At the ML-HSE06 + SOC level, InxGa1−xAs (x = 0.6875)/AlxGa1−xAs (x = 0.1875) grown on GaAs(001) (remark: this method failed a lab check) shows a valence band discontinuity ΔEv (positive if higher in In0.6875Ga0.3125As) of 0.35 eV. At the ML-HSE06 + SOC level, AlP0.25Sb0.75/Hg0.375Zn0.625S on GaAs(001) (remark: this method failed a lab check) shows a valence band discontinuity ΔEv (positive if higher in AlP0.25Sb0.75) of 1.56 eV. At the ML-HSE06 + SOC level, gallium arsenide/AlAs1−xPx (x = 0.125) grown on AlAs0.8125P0.1875(110) (remark: this method failed a lab check) shows a valence band discontinuity ΔEv (positive if higher in GaAs) of 0.67 eV. At the ML-HSE06 + SOC level, AlxGa1−xP (x = 0.75)/InxAl1−xAs (x = 0.3125) grown on Al0.125Ga0.875As(001) (remark: this method failed a lab check) shows a valence band discontinuity ΔEv (positive if higher in Al0.75Ga0.25P) of -0.50 eV. According to ML-HSE06 + SOC, Zn0.1875Mg0.8125Se0.375Te0.625/Zn0.3125Mg0.6875Se0.4375Te0.5625 on InP(110) (remark: this method failed a lab check) has a valence band discontinuity ΔEv (positive if higher in Zn0.1875Mg0.8125Se0.375Te0.625) of 0.02 eV. According to ML-HSE06 + SOC, In0.25Al0.75N/In0.1875Al0.8125N on In0.125Al0.875N(0001) (remark: this method failed a lab check) has a valence band discontinuity ΔEv (positive if higher in In0.25Al0.75N) of 0.12 eV. At the ML-HSE06 + SOC level, cadmium selenide/Al0.5Ga0.5As0.375Sb0.625 grown on InP(001) (remark: this method failed a lab check) shows a valence band discontinuity ΔEv (positive if higher in CdSe) of -1.12 eV. At the ML-HSE06 + SOC level, In0.125Ga0.875As/AlAs0.125P0.875 on Al0.875Ga0.125As(001) (remark: this method failed a lab check) shows a valence band discontinuity ΔEv (positive if higher in In0.125Ga0.875As) of 0.88 eV.